According to ML-r²SCAN, Ca13Ga15Cu8 (C2/m) has a predicted bandgap of 0.00 eV.

At the ML-r²SCAN level, Hf8Ta3MnBe12Sn2 (P2) shows an intrinsic resistivity at 300 K of 76 uOhm cm.

At the ML-DD-RSH-CAM level, substitutional Na on the K site in K2FeTe2 (Ibam) (remark: further charges may be stable) shows a transition level ε(0/-) measured from the VBM of 2.73 eV.

According to ML-r²SCAN, Ag8GeTe3 (P4/mnc) has a bare plasma frequency ωpl of 2.51 eV.

According to ML-r²SCAN+rVV10, Pnma SrCaSi(100) on P42/mnm SnO2(100) (remark: this method failed a lab check) has a work of separation W_sep of 1.66 J m⁻².

According to ML-r²SCAN+rVV10, BeGeAs2 (I-42d) (temperature: 300) has an isotropic average of the lattice thermal conductivity tensor at 300 K without isotopic disorder (phonon Boltzmann equation, r2SCAN meta-GGA) of 56 W/(m K).

According to ML-r²SCAN, Ba2AuNO6 (I4/m) has an electronic dielectric constant of 4.27.

According to ML-r²SCAN, amorphous 55HfO2–45TeO2 (mol%) (remark: a learned potential made the glass) has an εs of 17.2.

According to ML-HSE06, interstitial Hf in La6HfBi6O20 (Pca21) (remark: further charges may be stable) has a transition level ε(+/0) measured from the VBM of 2.70 eV.

At the ML-r²SCAN with HSE06's shift level, amorphous 81.7SiO2–14.2Ta2O5–4.1La2O3 (mol%) (remark: a learned potential made the glass; this method failed a lab check) shows a predicted optical band gap Eg from the Tauc plot of 5.38 eV.

At the ML-r²SCAN level, LiNiRhSb (P4/nmm) shows a predicted bandgap of 0.00 eV.

According to ML-r²SCAN with HSE06 band edges, interstitial P in RaSrMgP2 (Cmc21) (remark: further charges may be stable) has a transition level ε(+/0) measured from the VBM of 0.73 eV.

According to ML-r²SCAN with HSE06 band edges, S vacancy in Ca3Ni4V(SO4)8 (C2/m) (in the growth that favours it most) (remark: further charges may be stable) has a formation energy (EF = Eg/2) of 4.34 eV.

According to ML-r²SCAN+rVV10, bismuth oxytelluride (103) covered by tin(IV) fluoride (001) (remark: this method failed a lab check) has a work of separation W_sep of 0.46 J m⁻².

According to ML-HSE06 on a learned potential's paths, Ca vacancy diffusion in Ca2ZrO4 (I41/acd) (ion charge: 2, path: the easiest) has an E_mig of 0.94 eV.

At the ML-r²SCAN level, Ag3MoSe4 (P-43m) shows a G-modulus of 6.2 GPa.

According to ML-r²SCAN+rVV10, amorphous Ta41Zr31Al28 oxide (remark: a learned potential made the glass) has a ρ of 6.15 g/cm^3.

According to ML-r²SCAN, a film of RhW on a-HfO2 (remark: a learned potential made the glass; this method failed a lab check) has an effective gate work function φm,eff of 4.23 eV.

At the ML-r²SCAN with HSE06 band edges level, substitutional Ti on the Ge site in ordered BeGeAs1.5P0.5 (C2) (in the growth that favours it most) (remark: further charges may be stable) shows a formation energy (EF = Eg/2) of 1.51 eV.

At the ML-r²SCAN+rVV10 level, the (111) surface of L21 Co2TaGa shows a workfunction of 4.91 eV.

According to ML-r²SCAN, CsNaPbF6 (Pbcn) has an electron band mass of 1.16 m₀.

At the ML-r²SCAN level, ordered InAs0.6P0.4 (Cmc21) (at 300 K) shows a lattice thermal conductivity κ_pure of isotopically pure material of 23.2 W/(m K).

According to ML-HSE06 with spin–orbit coupling, In0.0625Al0.9375N/Al0.5Ga0.5N on In0.0625Al0.9375N(0001) (remark: this method failed a lab check) has a ΔEv (first layer relative to the second layer) of -0.26 eV.

According to ML-r²SCAN, TlGaO3 (Cmmm) has a G-modulus of 56 GPa.

According to ML-r²SCAN, amorphous Si0.89Ta0.11O1.394N0.44 (remark: a learned potential made the glass) has an energy of formation per atom of -2.37 eV atom⁻¹.

At the ML-r²SCAN+U level, the (001) surface of HCr(AsO3)2 (P21) shows a γ_surf of 0.41 J m⁻².

According to ML-r²SCAN, MgMnSe2 (P4/mmm) has a valence-band hole effective mass of 0.61 m₀.

At the ML-r²SCAN+rVV10 level, monolayer PdSe2 on PtTe shows an ideal work of separation (unrelaxed) of 0.32 J m⁻².

According to ML-r²SCAN, Mo4MgGaN2 (P-6m2) has an incompressibility of 208 GPa.

According to ML-r²SCAN with HSE06 band edges, yttrium diboride/c-BN (110) (remark: this method failed a lab check) has an n-type barrier height of 2.51 eV.

At the ML-r²SCAN level, an amorphous SiO2/HfO2 gate stack with 50% Ba–50% Ti oxide dipole layer (remark: a learned potential made the glass; this method failed a lab check; the HfO2 is largely crystalline) shows a ΔVth of -0.776 V.

At the ML-HSE06 level, Ba2TaMoN5 (Cmc21) shows an electronic dielectric constant of 6.15.